A fitted model's guesses for materials that may not exist (not simulated directly).

Within ML-DFT (r2SCAN), TiHf2Nb8 (space group C2/m, No. 12) is found to have a free-carrier plasma frequency of 4.44 eV.
Within ML-DFT (r2SCAN), V2IrSi (space group Cmcm) is found to have a free-carrier plasma frequency of 3.29 eV.
Within ML-DFT (r2SCAN), Sr2AgCo4Pt3 (space group P-4m2, No. 115) is found to have a free-carrier plasma frequency of 3.25 eV.
SrF3Ru (space group P63/mmc) was studied in ML-DFT (r2SCAN), where its free-carrier plasma frequency equals 2.64 eV.
Fe32Ir6RuPt3 (space group Pm, No. 6) was studied in ML-DFT (r2SCAN), where its free-carrier plasma frequency equals 3.69 eV.
Within ML-DFT (r2SCAN), Mn2V27Ni5 (space group Cmmm, No. 65) is found to have a free-carrier plasma frequency of 3.07 eV.
Within ML-DFT (r2SCAN), Tc3Sn2BiO14 (space group P-3m1) is found to have a free-carrier plasma frequency of 1.37 eV.
Within ML-DFT (r2SCAN), Ca2ZrPt4Si3 (space group P-4m2, No. 115) is found to have a free-carrier plasma frequency of 3.22 eV.
Within ML-DFT (r2SCAN), Sc8PdIn2 (space group Pnma, No. 62) is found to have a free-carrier plasma frequency of 1.30 eV.
CaCo5SiPdPt6 (space group Amm2, No. 38) was studied in ML-DFT (r2SCAN), where its free-carrier plasma frequency equals 3.64 eV.
Within ML-DFT (r2SCAN), SmRu2 (space group Fd-3m) is found to have a free-carrier plasma frequency of 4.03 eV.
HfZr2N (space group Cmc21, No. 36) was studied in ML-DFT (r2SCAN), where its free-carrier plasma frequency equals 2.57 eV.
Within ML-r2SCAN+rVV10, CaAuIn (space group F-43m) is found to have a free-carrier plasma frequency of 5.48 eV.
MnNiAl4 (space group P1, No. 1) was studied in ML-DFT (r2SCAN), where its free-carrier plasma frequency equals 2.06 eV.
Within ML-DFT (r2SCAN), Ru5Al6Ge (space group Immm, No. 71) is found to have a free-carrier plasma frequency of 3.62 eV.
Within ML-DFT (r2SCAN), Y3RhPd (space group C2/m, No. 12) is found to have a free-carrier plasma frequency of 2.64 eV.
Within ML-DFT (r2SCAN), SrAgGa2Si (space group Imm2, No. 44) is found to have a free-carrier plasma frequency of 4.49 eV.
La2Ce4Co8Ge9P2 (space group P-4m2, No. 115) was studied in ML-DFT (r2SCAN), where its free-carrier plasma frequency equals 2.26 eV.
Within ML-DFT (r2SCAN), Pd8Pt (space group I4/mmm, No. 139) is found to have a free-carrier plasma frequency of 6.48 eV.
CrMnFeSb (space group F-43m) was studied in ML-DFT (r2SCAN), where its free-carrier plasma frequency equals 2.45 eV.
Within ML-DFT (r2SCAN), Sr9Cr2Mo2PtRh (space group Pm, No. 6) is found to have a free-carrier plasma frequency of 1.53 eV.
Within ML-DFT (r2SCAN), Hf4ZnIn2 (space group Cmmm, No. 65) is found to have a free-carrier plasma frequency of 3.65 eV.
Within ML-DFT (r2SCAN), CaPdAg (space group Pnma, No. 62) is found to have a free-carrier plasma frequency of 4.44 eV.
Ba2MgAl (space group Cmcm, No. 63) was studied in ML-DFT (r2SCAN), where its free-carrier plasma frequency equals 2.17 eV.